Surrogate-model predictions

With estimated r²SCAN+rVV10, we obtain for Fm-3m ZrN(100) on Pm-3m Ti3AlC(100) a work of separation of 2.75 J/m2.
With estimated r²SCAN+rVV10, we obtain for tantalum (100)/titanium diantimonide (101) a work of separation of 3.28 J/m2.
With estimated r²SCAN+rVV10, we obtain for bcc tungsten (110)/HfMo$_{2}$ (110) a work of separation of 5.43 J/m2.
Calculations on Ti$_{2}$GaC (0001)/silicon (100) with estimated r²SCAN+rVV10 (remark: this method failed a lab check: work of separation) yield a work of separation of 3.87 J/m2.
Calculations on titanium (0001)/Ca$_{4}$Sb$_{2}$O (001) with estimated r²SCAN+rVV10 (remark: this method failed a lab check: work of separation) yield a work of separation of 1.52 J/m2.
Calculations on P-3m1 CaMg2N2(0001) on R-3 SbI3(0001) with estimated r²SCAN+rVV10 yield a work of separation of 0.43 J/m2.
Calculations on the sodium (110)/lanthanum indate (100) interface with estimated r²SCAN+rVV10 (remark: this method failed a lab check: a work of adhesion's change between two substrates) yield a work of separation of 1.16 J/m2.
With estimated r²SCAN+rVV10, we obtain for PrPt$_{2}$ (110)/ScPt$_{3}$ (100) a work of separation of 3.74 J/m2.
With estimated r²SCAN+rVV10, we obtain for Ti$_{3}$O (10-10)/BaAg$_{2}$ (011) a work of separation of 1.69 J/m2.
With estimated r²SCAN+rVV10, we obtain for antimony (0001)/radium (110) a work of separation of 0.8 J/m2.
Calculations on indium bismuthide (102)/technetium (10-11) with estimated r²SCAN+rVV10 yield a work of separation of 2.54 J/m2.
Calculations on AuZn (110)/Hf$_{3}$Ge (110) with estimated r²SCAN+rVV10 yield a work of separation of 3.86 J/m2.
Calculations on TmIn$_{3}$ (100)/HfRu (110) with estimated r²SCAN+rVV10 yield a work of separation of 2.93 J/m2.
With estimated r²SCAN+rVV10, we obtain for I4/mcm Ni2B(101) on P4/mmm K2PdCl4(111) (remark: this method failed a lab check: work of separation) a work of separation of 1.2 J/m2.
With estimated r²SCAN+rVV10, we obtain for HoHg (111)/Ta$_{4}$AlC$_{3}$ (0001) a work of separation of 3.24 J/m2.
With estimated r²SCAN+rVV10, we obtain for Ti$_{3}$InN (110)/LuPd (100) a work of separation of 3.45 J/m2.
With estimated r²SCAN+rVV10, we obtain for Cmcm TiSi2(021) on P-3m1 SnS2(0001) (remark: this method failed a lab check: work of separation) a work of separation of 1.51 J/m2.
Calculations on molybdenum monocarbide (10-10)/magnesium chloride (0001) with estimated r²SCAN+rVV10 (remark: this method failed a lab check: work of separation) yield a work of separation of 0.36 J/m2.
With estimated r²SCAN+rVV10, we obtain for barium hexafluorotitanate (11-20)/magnesium tantalate (100) a work of separation of 0.3 J/m2.
With estimated r²SCAN+rVV10, we obtain for NiAl(110) on PbF2(111) (fluorite structure) (remark: this method failed a lab check: a work of adhesion's change between two substrates) a work of separation of 1.08 J/m2.
With estimated r²SCAN+rVV10, we obtain for Ti$_{5}$Si$_{4}$ (101)/Ag$_{2}$SiS$_{3}$ (001) (remark: this method failed a lab check: work of separation) a work of separation of 1.75 J/m2.
Calculations on Ti$_{3}$Ge (101)/lanthanum yttrium oxide (110) with estimated r²SCAN+rVV10 (remark: this method failed a lab check: work of separation) yield a work of separation of 2.07 J/m2.
Calculations on Pd$_{3}$Te$_{2}$ (021)/calcium iodide (0001) with estimated r²SCAN+rVV10 (remark: this method failed a lab check: work of separation) yield a work of separation of 0.33 J/m2.
With estimated r²SCAN+rVV10, we obtain for ZrRh$_{3}$ (111)/PrMg$_{2}$ (111) a work of separation of 3.28 J/m2.
Calculations on indium monotelluride (111)/KLaO$_{2}$ (0001) with estimated r²SCAN+rVV10 (remark: this method failed a lab check: work of separation) yield a work of separation of 0.42 J/m2.
Calculations on YPt$_{3}$ (100)/Ba$_{3}$Nb$_{2}$O$_{8}$ (01-12) with estimated r²SCAN+rVV10 (remark: this method failed a lab check: work of separation) yield a work of separation of 1.06 J/m2.
Calculations on molybdenum diphosphide (010)/arsenic telluride (100) with estimated r²SCAN+rVV10 (remark: this method failed a lab check: work of separation) yield a work of separation of 0.36 J/m2.
With estimated r²SCAN+rVV10, we obtain for niobium (110)/copper germanium telluride (121) a work of separation of 2.65 J/m2.
With estimated r²SCAN+rVV10, we obtain for lutetium niobate (010)/CaZn$_{2}$P$_{2}$ (0001) a work of separation of 0.6 J/m2.
Calculations on silicon ditelluride (10-10)/dicobalt boride (101) with estimated r²SCAN+rVV10 yield a work of separation of 2.47 J/m2.
With estimated r²SCAN+rVV10, we obtain for the magnesium (0001)/β-gallia-type gallium oxide (100) interface (remark: this method failed a lab check: a work of adhesion's change between two substrates) a work of separation of 0.72 J/m2.
Calculations on BaMoO$_{3}$ (100)/cubic gallium nitride (100) with estimated r²SCAN+rVV10 (remark: this method failed a lab check: work of separation) yield a work of separation of 3.05 J/m2.